None of the values below was calculated or measured; each is a machine-learned estimate of what the named method would yield. Some random noise has been added.

If you need the pairing energy for neutral pair from neutral constituents (energy released on pairing) for the vacancy–zirconium complex (VCe–ZrCe) in fluorite CeO₂, ML-predicted HSE06 gives about 1.9 eV.
For the MgGa2/Ge(001) heterointerface hosting N on a host lattice site (remark: an idealized interface), the interfacial dopant segregation energy expected from ML-predicted r2SCAN is -2.7 eV.
For an interstitial Co atom bound to a vacancy whose nearest neighbours include four Te in diamond-cubic Ge (Fd-3m), ML-predicted HSE06 gives the interstitial detachment energy (cost of moving the added interstitial far from the cluster, all species neutral) as about 1.99 eV.
Entry for one vanadium atom in an interstitial position trapped by a vacant site bordered by two Mg in substitutional positions in Ge (germanium): ML-predicted HSE06 incremental binding energy (separate cluster and interstitial minus the combined complex, all neutral) = 2.3 eV.
Result for Hf on Si's site next to interstitial Mn in zinc-blende SiGe (F-43m, an ordered alloy), ML-predicted HSE06 level, E_bind (neutral pair from neutral constituents, positive if bound): 0.89 eV.
For the binding energy Eb (neutral defects, positive if bound) of a defect pair of C substituting for Ca and a Cr interstitial defect in fluorite CaF2, ML-predicted HSE06 yields 5.19 eV.
The ML-predicted r2SCAN interfacial work of separation (both surfaces relaxed, impurity retained by the one that binds it more strongly) for Na(110) in contact with LaAlO3(10-10) (rhombohedral perovskite structure) across an interface containing 7.1 Al atoms per square nanometre (remark: not checked against measurements) is 0.7 J m-2.
